Surrogate-model predictions:

- Y12Ni5Al in Immm, orthorhombic: ML-r2SCAN+rVV10 single-crystal elastic constant C44 25.5 GPa
- Sr4Ir7As6 in Im-3m, cubic: ML-DFT (r2SCAN) E_coh 4.94 eV/atom